Machine-learning estimates, not calculations

compound, symmetry, case, method, result
wurtzite GaN, P63mc, substitutional W on the Ga site with Ba at a site normally held by Ga as its nearest neighbour, surrogate HSE06, binding energy associated with Ba_Ga(-1) + W_Ga(+2) → Ba_Ga–W_Ga(+1) 1.17 eV
zinc-blende ZnS, F-43m, F_i interstitial beside substitutional N on the S sublattice, surrogate HSE06, binding energy associated with N_S(-1) + F_i(0) → N_S–F_i(-1) 0.49 eV